Estimates, from a fitted model

Columns: ML-estimated band gap [eV]; ML-estimated highest optical phonon frequency [cm⁻¹]; ML-estimated volume per atom [Å³]; ML-estimated heat of formation [eV/atom]; ML-estimated shear modulus [GPa]
NaTiAgS3, 1.26, 394, 19.82, -1.1, 18.8
Sn0.9Si0.1O2, 3.98, 860, 11.54, -2.1, 101
Ba3LaScTe6, 1.14, 205, 35.8, -1.8, 19.4
AgCs2SbSe4, 1.56, 247, 35.2, -0.73, 7.6
KIn0.9Fe0.1Se2O6, 3.56, 834, 15.62, -1.4, 19.3
AlP4S8, 2.72, 641, 23.5, -0.45, 9.5
Cs2SnI3.45Br2.55, 1.60, 194, 41.0, -1.2, 5.4
K3Ta3(BiO6)2, 3.30, 833, 14.53, -2.5, 56
Fe0.5Sc1.5O3, 2.84, 699, 11.40, -3.3, 81
Tl6O0.95Au0.05Br4, 2.23, 289, 31.5, -0.8, 7.2
La2MnZnO6, 2.03, 666, 11.87, -2.9, 63
Ti2Sm2Se0.01O5S1.99, 1.88, 654, 15.26, -3.2, 62
AgSb0.32As0.68S2, 1.88, 382, 22.0, -0.19, 11.8
Si0.14TePb0.86, 0.40, 84.4, 32.6, -0.32, 21.6
Rh0.99In0.01Br3, 1.48, 251, 25.6, -0.58, 12.4
Y0.1Ce0.9Pb2SeO8, 2.91, 840, 15.14, -1.7, 30.6